Machine-learning estimates for materials that may not exist (not calculations).

With ML-PBEsol, we obtain for the (102) surface of tetragonal NbPt7 in #123 a surface formation energy of 2.13 J/m2.

Calculations on the (01-12) surface of rhombohedral Sc5CPd4 in #160 with ML-r²SCAN yield a surface formation energy of 1.37 J/m2.

Calculations on the (100) surface of cubic La4S3 in #220 with ML-r²SCAN yield a surface formation energy of 0.85 J/m2.

Calculations on the (101) surface of Zn2AlSbSe2 in Imm2 with ML-r²SCAN yield a surface formation energy of 0.49 J/m2.

With ML-r2SCAN+rVV10, we obtain for the (100) surface of orthorhombic CaAl2SO3 in #34 a surface formation energy of 1.34 J/m2.

With ML-r²SCAN, we obtain for the (0001) surface of rhombohedral Cs5Si2 in #166 a surface formation energy of 0.08 J/m2.

Calculations on the (0001) surface of trigonal Ge6As2P6Se3 in #157 with ML-r²SCAN yield a surface formation energy of 0.05 J/m2.

With ML-r²SCAN, we obtain for the (110) surface of tetragonal NdAg2Si2 in #139 a surface formation energy of 1.27 J/m2.

Calculations on the (2-1-16) surface of trigonal SrZrTeO6 in #163 with ML-r²SCAN yield a surface formation energy of 0.95 J/m2.

With ML-r²SCAN, we obtain for the (10-1) surface of monoclinic RbLiHfTe3 in #11 a surface formation energy of 0.23 J/m2.

With ML-r²SCAN, we obtain for the (131) surface of monoclinic Nb5Se in #12 a surface formation energy of 1.71 J/m2.

With ML-r²SCAN, we obtain for the (31-2) surface of monoclinic Sc8C5 in #12 a surface formation energy of 1.28 J/m2.

With ML-r²SCAN, we obtain for the (102) surface of tetragonal Ca5Ni3 in #123 a surface formation energy of 0.62 J/m2.

Calculations on the (110) surface of Hg2Sb2O7 in C2/c with ML-r²SCAN yield a surface formation energy of 0.99 J/m2.

Calculations on the (010) surface of Mn2Pt5Mg in Imm2 with ML-r²SCAN yield a surface formation energy of 1.80 J/m2.

With ML-PBEsol, we obtain for the (20-21) surface of Sc3SeTe2 in P63/mmc a surface formation energy of 0.74 J/m2.